{"compound": "Ca2Bi2S5", "space_group": "P-3m1", "system": "Gd on Ca's site, in the growth that favours it most", "method": "ML-r2SCAN+rVV10 with HSE06 band edges", "remark": "further charges may be stable", "midgap formation energy [eV]": -0.22}
{"compound": "Sr3Sn2As4", "space_group": "C2/c", "system": "C replacing As (C_As), at the allowed chemical potentials that minimize its formation energy", "method": "ML-r2SCAN+rVV10 with HSE06 band edges", "remark": "further charges may be stable", "midgap formation energy [eV]": 3.02}
{"compound": "CaTiTeO6", "space_group": "P312", "system": "La replacing Ca (La_Ca), at the allowed chemical potentials that minimize its formation energy", "method": "ML-r2SCAN with HSE06 band edges", "remark": "further charges may be stable", "midgap formation energy [eV]": -0.74}
{"compound": "Bi2O3", "space_group": "Cmc2_1", "system": "Cl replacing O (Cl_O), at the allowed chemical potentials that minimize its formation energy", "method": "ML-r2SCAN with HSE06 band edges", "remark": "further charges may be stable", "midgap formation energy [eV]": 0.99}
{"compound": "Ca3Al3SbSi2O14", "space_group": "P321", "system": "interstitial F", "method": "an ML model of the study of a defect (r2SCAN, against HSE06's band edges)", "remark": "further charges may be stable", "defect formation energy at mid-gap under the most favorable growth conditions [eV]": 1.88}
{"compound": "Na3Ce2InS6", "space_group": "C2/m", "system": "S vacancy defect (v_S), at the allowed chemical potentials that minimize its formation energy", "method": "ML-r2SCAN with HSE06 band edges", "remark": "further charges may be stable", "midgap formation energy [eV]": 1.68}
{"compound": "TbTmO3", "space_group": "P-1", "system": "native Tb interstitial (Tb_i), at the allowed chemical potentials that minimize its formation energy", "method": "ML-r2SCAN with HSE06 band edges", "remark": "further charges may be stable", "midgap formation energy [eV]": 0.37}
{"compound": "Bi6TeO12", "space_group": "R-3", "system": "Fe on Te's site, in the growth that favours it most", "method": "ML-r2SCAN+rVV10 with HSE06 band edges", "remark": "further charges may be stable", "midgap formation energy [eV]": 1.08}
{"compound": "Ca4TeS3", "space_group": "R3m", "system": "Ca vacancy defect (v_Ca), at the allowed chemical potentials that minimize its formation energy", "method": "ML-r2SCAN+rVV10 with HSE06 band edges", "remark": "further charges may be stable", "midgap formation energy [eV]": 1.40}
{"compound": "Cu2CdGeSe2S2", "space_group": "Fmm2", "system": "In replacing Cd (In_Cd), at the allowed chemical potentials that minimize its formation energy", "method": "ML-r2SCAN with HSE06 band edges", "remark": "further charges may be stable", "midgap formation energy [eV]": 0.31}
{"compound": "Cu2BeSiSe4", "space_group": "I-42m", "system": "Cu-on-Be antisite (Cu_Be), at the allowed chemical potentials that minimize its formation energy", "method": "ML-r2SCAN with HSE06 band edges", "remark": "further charges may be stable", "midgap formation energy [eV]": -0.48}
{"compound": "FeP4", "space_group": "C2/c", "system": "interstitial O", "method": "an ML model of the study of a defect (r2SCAN, against HSE06's band edges)", "remark": "further charges may be stable", "defect formation energy at mid-gap under the most favorable growth conditions [eV]": 1.74}
{"compound": "TiO2", "space_group": "P2_1/c", "system": "Ti vacancy defect (v_Ti), at the allowed chemical potentials that minimize its formation energy", "method": "ML-r2SCAN+rVV10 with HSE06 band edges", "remark": "further charges may be stable", "midgap formation energy [eV]": 4.43}
{"compound": "BaAgP3O9", "space_group": "P2_12_12_1", "system": "F replacing O (F_O), at the allowed chemical potentials that minimize its formation energy", "method": "ML-r2SCAN with HSE06 band edges", "remark": "further charges may be stable", "midgap formation energy [eV]": 1.67}
{"compound": "Be2Si2AsP3", "space_group": "C2", "system": "H at an interstitial site (H_i)", "method": "an ML model of the study of a defect (r2SCAN, against HSE06's band edges)", "remark": "further charges may be stable", "defect formation energy at mid-gap under the most favorable growth conditions [eV]": 1.87}
{"compound": "AlGeO3", "space_group": "C2/m", "system": "Ge-on-Al antisite (Ge_Al), at the allowed chemical potentials that minimize its formation energy", "method": "ML-r2SCAN with HSE06 band edges", "remark": "further charges may be stable", "midgap formation energy [eV]": 0.82}
{"compound": "CaSiO3", "space_group": "P2_1/c", "system": "H at an interstitial site (H_i)", "method": "an ML model of the study of a defect (r2SCAN, against HSE06's band edges)", "remark": "further charges may be stable", "defect formation energy at mid-gap under the most favorable growth conditions [eV]": 1.08}
{"compound": "BaF2", "space_group": "Fm-3m", "system": "native F interstitial (F_i)", "method": "an ML model of the study of a defect (r2SCAN, against HSE06's band edges)", "remark": "further charges may be stable", "defect formation energy at mid-gap under the most favorable growth conditions [eV]": -1.11}
{"compound": "Sc2O3", "space_group": "Ia-3", "system": "Ge replacing Sc (Ge_Sc), at the allowed chemical potentials that minimize its formation energy", "method": "ML-r2SCAN with HSE06 band edges", "remark": "further charges may be stable", "midgap formation energy [eV]": 0.24}
{"compound": "CaAl4S7", "space_group": "Pmn2_1", "system": "S-on-Al antisite (S_Al), at the allowed chemical potentials that minimize its formation energy", "method": "ML-r2SCAN with HSE06 band edges", "remark": "further charges may be stable", "midgap formation energy [eV]": 1.49}
{"compound": "AlN", "space_group": "F-43m", "system": "Al vacancy defect (v_Al), at the allowed chemical potentials that minimize its formation energy", "method": "ML-r2SCAN with HSE06 band edges", "remark": "further charges may be stable", "midgap formation energy [eV]": 7.28}
{"compound": "Be2TeS", "space_group": "I-42d", "system": "Ta replacing Te (Ta_Te), at the allowed chemical potentials that minimize its formation energy", "method": "ML-r2SCAN with HSE06 band edges", "remark": "further charges may be stable", "midgap formation energy [eV]": 3.58}
{"compound": "BiPS4", "space_group": "Ibca", "system": "Pb replacing Bi (Pb_Bi), at the allowed chemical potentials that minimize its formation energy", "method": "ML-r2SCAN+rVV10 with HSE06 band edges", "remark": "further charges may be stable", "midgap formation energy [eV]": 0.20}
{"compound": "AgHg2AlTe4", "space_group": "I-42m", "system": "Hg-on-Al antisite (Hg_Al), at the allowed chemical potentials that minimize its formation energy", "method": "ML-r2SCAN+rVV10 with HSE06 band edges", "remark": "further charges may be stable", "midgap formation energy [eV]": 0.35}
{"compound": "Zn3HgS4", "space_group": "I-42m", "system": "native S interstitial (S_i), at the allowed chemical potentials that minimize its formation energy", "method": "ML-r2SCAN with HSE06 band edges", "remark": "further charges may be stable", "midgap formation energy [eV]": 1.95}
{"compound": "CdGeAs2", "space_group": "I-42d", "system": "interstitial H", "method": "an ML model of the study of a defect (r2SCAN, against HSE06's band edges)", "remark": "further charges may be stable", "defect formation energy at mid-gap under the most favorable growth conditions [eV]": 1.31}
{"compound": "chalcopyrite CdSiSb2", "system": "Si-on-Sb antisite (Si_Sb), at the allowed chemical potentials that minimize its formation energy", "method": "ML-r2SCAN+rVV10 with HSE06 band edges", "remark": "further charges may be stable", "midgap formation energy [eV]": 0.39}
{"compound": "Ti3SnO8", "space_group": "P2", "system": "I at an interstitial site (I_i)", "method": "an ML model of the study of a defect (r2SCAN, against HSE06's band edges, with one trapped carrier's self-interaction removed)", "remark": "further charges may be stable", "defect formation energy at mid-gap under the most favorable growth conditions [eV]": 6.78}
{"compound": "Rh2O3(II)-type Al2O3", "system": "Au replacing Al (Au_Al), at the allowed chemical potentials that minimize its formation energy", "method": "ML-r2SCAN with HSE06 band edges", "remark": "further charges may be stable", "midgap formation energy [eV]": 4.76}
{"compound": "Ag2ZnSiTeS3", "space_group": "Cm", "system": "Sb replacing Te (Sb_Te), at the allowed chemical potentials that minimize its formation energy", "method": "ML-r2SCAN with HSE06 band edges", "remark": "further charges may be stable", "midgap formation energy [eV]": 0.87}
{"compound": "Hf3GeO8", "space_group": "I-42m", "system": "Ge-on-Hf antisite (Ge_Hf), at the allowed chemical potentials that minimize its formation energy", "method": "ML-r2SCAN with HSE06 band edges", "remark": "further charges may be stable", "midgap formation energy [eV]": 0.66}